Properties predicted by machine learning for real and hypothetical materials (not first-principles results).

[ML-PBE0] W₄Ta₂Er₄TlLiO₂₄ (P2, no. 3): static dielectric constant ε_0 = 20.0
[ML-r²SCAN+rVV10] cerium monoantimonide (P3m1, no. 156): shear modulus G = 30.6 GPa
[ML-HSE06 with spin–orbit coupling] Zn0.3125Cd0.6875Se/In0.625Al0.375As on GaSb(001) (remark: this method failed a lab check): valence band offset ΔE_v (positive if lower in the second layer) = -0.66 eV
[ML-r²SCAN+rVV10] Ga₂SbP (P4̄m2, no. 115), (P_Sb + Sb_P) defect complex, charge: 0: total energy change on exchanging the positions of two nearby atoms = -0.22 eV
[ML-HSE06] Na₉H₁₃N₃O₃ (P1̄, no. 2): predicted band gap E_g = 3.48 eV
[ML-HSE06] La₃CaRb₃Te₇ (R3m, no. 160): predicted band gap E_g = 2.11 eV
[ML-r²SCAN+rVV10 with HSE06 band edges] Pnma MoO3(100) on Pnma LaInO3(100): valence band offset ΔE_v (positive if lower in the substrate) = -1.92 eV
[ML-r²SCAN] elemental chromium (Im3̄m, no. 229), single germanium impurity atom: heat of solution ΔH_sol from the pure element = 0.01 eV
[ML-r²SCAN] Si–Sr–Bi–Zn–O glass (24.1 at.% Si, 5.9 at.% Sr, 3.3 at.% Bi, 3.7 at.% Zn and 62.9 at.% O) (remark: a learned potential made the glass): static dielectric constant = 7.38
[ML-r²SCAN] CdBaAs₂O₇ (P1̄, no. 2): effective mass of electrons = 0.42 m_e
[ML-r²SCAN, quasi-harmonic to first order] Co₂₇ZnHfEr₃Si₁₃ (R3̄m, no. 166): r²SCAN orientation-averaged coefficient of linear thermal expansion at 300 K = 9.4 ×10⁻⁶ K⁻¹
[ML-r²SCAN+rVV10] La(001) on Ta2B(101) (CuAl2 structure) (remark: this method failed a lab check): interfacial work of separation = 2.99 J/m2